Machine-learning estimates, not calculations

[ML-r2SCAN+rVV10] P63/mmc LiO(10-10) on Pbam Ca2SnO4(010): interface separation energy = 1.01 J m⁻²
[ML-r2SCAN+rVV10] Ti(0001)/PbWO4(001) (remark: this method failed a lab check: a work of adhesion's change between two substrates): work of interfacial separation per unit area = 3.11 J m⁻²